Output of a DFT surrogate for possibly hypothetical materials

Q: What does ML-r2SCAN+rVV10 give for NaSc4Cu3Te8 (Pm, No. 6) (remark: without LO-TO splitting)?
A: The top optical phonon is 257 cm-1.

Task: estimate the ML-DFT (r2SCAN) result for Rb2PtC2 (P-3m1) (remark: without LO-TO splitting).
Answer: top optical phonon 1844 cm-1

Task: estimate the ML-r2SCAN+rVV10 result for K3AsSe3 (P213, No. 198) (remark: without LO-TO splitting).
Answer: top optical phonon 249 cm-1

Task: estimate the ML-DFT (r2SCAN) result for Sr8Pd2P (C2/m, No. 12) (remark: without LO-TO splitting).
Answer: top optical phonon 184 cm-1

Q: What does ML-r2SCAN+rVV10 give for BaZn15S16 (Pm, No. 6) (remark: without LO-TO splitting)?
A: The top optical phonon is 368 cm-1.

Q: What does ML-r2SCAN+rVV10 give for ScCuSb (P63/mmc, No. 194) (remark: without LO-TO splitting)?
A: The top optical phonon is 236 cm-1.

Q: What does ML-DFT (r2SCAN) give for Rb3La3In4Se3S9 (P21, No. 4) (remark: without LO-TO splitting)?
A: The top optical phonon is 342 cm-1.

Q: What does ML-DFT (r2SCAN) give for AuTa (Pmma) (remark: without LO-TO splitting)?
A: The top optical phonon is 176 cm-1.